Surrogate-model predictions

Formula	Functional	Remark	Interfacial work of separation [J/m2]
P63/mcm Sc5Ge3(0001) on P63/mmc Ta3AlC2(0001)	ML-estimated r2SCAN+rVV10	-	3.65
Al(111) [Fm3̄m] on a MoP₂(111) [Cmc2₁] substrate	ML-estimated r2SCAN+rVV10	-	2.1
TiN(001) coating on Mo-terminated SrMoO₃(001) (cubic perovskite structure)	ML-estimated r2SCAN+rVV10	this method has passed no lab check, and failed one on pairs that react	1.87
ScSe(100) [Fm3̄m] on a CaZrO₃(100) [Pnma] substrate	ML-estimated r2SCAN+rVV10	this method failed a lab check: work of separation	1.01
CdS(0001)B [P6₃mc] on a BaSe₃(100) [P4̄2₁m] substrate	ML-estimated r2SCAN+rVV10	-	0.75
Ba₂CaWO₆(112) [I4/m] on a SrBi₂O₄(100) [C2/m] substrate	ML-estimated r2SCAN+rVV10	-	0.61
Pt(111) coating on HfGeO₄(112) (scheelite structure)	ML-estimated r2SCAN+rVV10	this method failed a lab check: a work of adhesion's change between two substrates	1.48
Ti₃AlN(110) [Pm3̄m] on a CuGaS₂(101) [I4̄2d] substrate	ML-estimated r2SCAN+rVV10	this method failed a lab check: work of separation	2.95
YPd₃(110) [Pm3̄m] on a LaScO₃(100) [Pnma] substrate	ML-estimated r2SCAN+rVV10	this method failed a lab check: work of separation	2.03
Zn(0001) [P6₃/mmc] on a BaAg₅(0001) [P6/mmm] substrate	ML-estimated r2SCAN+rVV10	-	1.64
P4/mmm NbIr(100) on P-3m1 BaMg2Bi2(10-11)	ML-estimated r2SCAN+rVV10	this method failed a lab check: work of separation	2.19
Im-3m W(110) on Fm-3m InTe(111)	ML-estimated r2SCAN+rVV10	-	2.34
CdS(101̄0) [P6₃mc] on a BaCu₂S₂(100) [Pnma] substrate	ML-estimated r2SCAN+rVV10	-	0.92
Cmcm YGe3(021) on Im-3m Cr(110)	ML-estimated r2SCAN+rVV10	-	2.75
Mo(110) on BN(0001) (layered boron nitride structure)	ML-estimated r2SCAN+rVV10	this method failed its lab check	1.04
CuAu(110) [P4/mmm] on a NbAs(001) [I4₁md] substrate	ML-estimated r2SCAN+rVV10	-	3.65
I4/mmm Ba2PbO4(001) on Cmm2 V2MoO8(010)	ML-estimated r2SCAN+rVV10	-	1.11
Mg(0001) coating on LaOBr(001) (matlockite structure)	ML-estimated r2SCAN+rVV10	this method failed a lab check: a work of adhesion's change between two substrates	0.2
P42/mnm Ti2N(210) on P-31m Ta2N(11-2-1)	ML-estimated r2SCAN+rVV10	-	4.85
TaIr₃(100) [Pm3̄m] on a NiAl(110) [Pm3̄m] substrate	ML-estimated r2SCAN+rVV10	-	4.85
Ag(001) coating on Na₂O(111) (antifluorite structure)	ML-estimated r2SCAN+rVV10	this method failed a lab check: a work of adhesion's change between two substrates	0.54
R-3m CuRhO2(10-11) on Fm-3m ScN(100)	ML-estimated r2SCAN+rVV10	-	1.77
Pm-3m TbZn(110) on P-3m1 Sc2C(0001)	ML-estimated r2SCAN+rVV10	-	2.22
TaN(112̄0) [P6̄m2] on a Co(101̄0) [P6₃/mmc] substrate	ML-estimated r2SCAN+rVV10	-	3.75
CuAl(101̄) [C2/m] on an AgCuS(001) [Cmcm] substrate	ML-estimated r2SCAN+rVV10	this method failed a lab check: work of separation	2.04
Cu(100) [Fm3̄m] on a Cr₅B₃(001) [I4/mcm] substrate	ML-estimated r2SCAN+rVV10	-	4.04
Pd₃S(001) [Cmcm] on a TmTl(111) [Pm3̄m] substrate	ML-estimated r2SCAN+rVV10	-	3.48
V(100) [Im3̄m] on a Cu₂GeTe₃(010) [Imm2] substrate	ML-estimated r2SCAN+rVV10	-	2.45
In(101) [I4/mmm] on a Zr₂Ni(110) [I4/mcm] substrate	ML-estimated r2SCAN+rVV10	-	2.9
Ir(100) [Fm3̄m] on a ScTe(101̄1) [P6₃/mmc] substrate	ML-estimated r2SCAN+rVV10	-	4.15
P63/mmc GaS(0001) on Fm-3m BaF2(110)	ML-estimated r2SCAN+rVV10	-	0.24
HfGe₂(010) [Cmcm] on a Na(100) [Im3̄m] substrate	ML-estimated r2SCAN+rVV10	-	1.21